Approximate values from a learned model for materials that may not exist

Task: estimate the ML-r2SCAN with HSE06 band edges result for ZrPt3 on α-Ga2O3(0001) (remark: this method failed a lab check).
Answer: Schottky barrier height for electrons 0.79 eV

Q: What does ML-r2SCAN with HSE06 band edges give for a silicon antisite on the magnesium site (SiMg) in Ag2MgSiSe4 (P6_3/mmc) (remark: further charges may be stable)?
A: The acceptor ionization energy (0/1−) is 1.32 eV.

Q: What does ML-r2SCAN+rVV10 with HSE06 band edges give for Fm-3m Mg2Ge(111) on Fm-3m CaS(100), fit 2?
A: The valence band discontinuity ΔE_v (positive if higher in Mg2Ge) is 2.69 eV.

Q: What does ML-r2SCAN+rVV10 with HSE06 band edges give for the TmMg(100) [Pm-3m]/TiO2(100) [P4_2/mnm] contact (remark: this method failed a lab check; 4f levels left out)?
A: The Schottky barrier height for electrons is 0.46 eV.

Task: estimate the ML-r2SCAN, quasi-harmonic to first order result for FrCsThAs2O8 (I4_1/amd).
Answer: direction-averaged linear expansion coefficient α_L(300 K) computed with the r2SCAN functional 7.7 10⁻⁶/K

Q: What does ML-r2SCAN, from the Fermi surface give for CaZn13 (Fm-3c)?
A: The ⟨ω_p⟩ is 3.80 eV.

Q: What does ML-r2SCAN with HSE06 band edges give for a nickel antisite on the magnesium site (NiMg) in Ca2Mg4NiS7 (R-3m) (in the growth that favours it most) (remark: further charges may be stable)?
A: The defect formation enthalpy with the Fermi energy at midgap is 0.38 eV.

Task: estimate the ML-r2SCAN with HSE06 band edges result for Ta5B6 on GaN(000-1) (remark: this method failed a lab check).
Answer: Schottky barrier height for electrons 0.57 eV

Q: What does ML-r²SCAN give for glassy Si0.78La0.22O1.422N0.312 (remark: a learned potential made the glass)?
A: The formation energy per atom (ΔE_f) is -2.71 eV/atom.

Q: What does ML-HSE give for LaZnIn5O10 (P1)?
A: The estimated band gap is 2.65 eV.

Q: What does ML-r2SCAN+rVV10 give for glassy 34.3La2O3·57.1ZrO2·8.6Y2O3 (remark: a learned potential made the glass)?
A: The density is 5.82 g/cc.

Task: estimate the ML-HSE06 with spin–orbit coupling result for the junction between InxAl1−xP (x = 0.5) and Ge, pseudomorphic on InP(001) (remark: this method failed a lab check).
Answer: valence band discontinuity ΔE_v (positive if higher in In0.5Al0.5P) -1.20 eV

Q: What does ML-r²SCAN give for MgTiS3 (Pnma)?
A: The E_form is -1.48 eV/atom.

Q: What does ML-r2SCAN+U give for Ba7Mn4O15 (P21/c)?
A: The estimated band gap is 2.35 eV.

Task: estimate the ML-r2SCAN+U result for strontium cobalt vanadate (I4_1/acd) (at 300 K).
Answer: lattice thermal conductivity κ_l in the absence of isotopic disorder 2.34 W/m-K

Q: What does ML-r²SCAN give for GeNbO (C2/m)?
A: The E_form is -1.37 eV/atom.

Task: estimate the ML-r2SCAN+rVV10 result for Co(0001) [P6_3/mmc] on CaAgAs(10-10) [P-62m] (remark: this method failed a lab check).
Answer: interfacial work of separation 2.46 J/m2

Task: estimate the ML-HSE06 on a learned potential's paths result for migration of the germanium interstitial in ordered Ge0.5Si0.5Se2 (I-4) (ion charge: 3, path: the easiest).
Answer: migration energy barrier 0.80 eV

Q: What does ML-r²SCAN give for Ba7NaSr2MgCd3 (Cmmm)?
A: The incompressibility is 13.7 GPa.

Task: estimate the ML-r2SCAN+rVV10 result for the NaTlPo2I2 (10-12) surface (P-62m).
Answer: surface energy σ 0.25 J/m2

Q: What does ML-r²SCAN give for AgAu4Zn2Al (R-3m)?
A: The incompressibility is 129 GPa.

Task: estimate the ML-r²SCAN result for the Cu2Bi3I2 (0001) surface (R-3m).
Answer: surface energy σ 0.04 J/m2

Q: What does ML-r2SCAN+D3 give for amorphous Sb20Ge8As9Se63 (remark: a learned potential made the glass)?
A: The formation energy per atom (ΔE_f) is -0.14 eV/atom.

Q: What does ML-r2SCAN with HSE06's shift give for glassy Zr0.83Mg0.11Sr0.06O1.073N0.505 (remark: a learned potential made the glass; this method failed a lab check)?
A: The estimated optical band gap (Tauc) is 3.38 eV.

Q: What does ML-r2SCAN+rVV10 give for Sr3HgPb12W2Se19 (Cm) (at 300 K)?
A: The lattice thermal conductivity κ_l in the absence of isotopic disorder is 0.47 W/m-K.

Q: What does ML-r2SCAN with HSE06 band edges give for Mg3La on ZnS(001) (remark: this method failed a lab check)?
A: The Schottky barrier height for electrons is 0.77 eV.

Task: estimate the ML-r2SCAN+rVV10 result for amorphous Zn40Ag38Al22 oxide (remark: a learned potential made the glass).
Answer: density 5.75 g/cc

Q: What does ML-r²SCAN give for La2TiIr3Ge4 (P-4m2)?
A: The electrical resistivity at 300 K is 65 μΩ-cm.

Q: What does ML-r2SCAN with HSE06 band edges give for ScRh3 on diamond(111) (remark: this method failed a lab check)?
A: The Schottky barrier height for electrons is 4.14 eV.

Task: estimate the ML-RPBE result for the UCo3Zn3As2 (001) surface (P4/nmm).
Answer: ΔE_COOH* (RPBE) -0.50 eV

Task: estimate the ML-r²SCAN result for Li3CeMgGeS5 (P6_3/m).
Answer: average electron effective mass 4.2 m₀

Task: estimate the ML-r²SCAN result for the (11-1) surface of Ce2Ga2O7 (C2/m).
Answer: E_vac − E_VBM 6.83 eV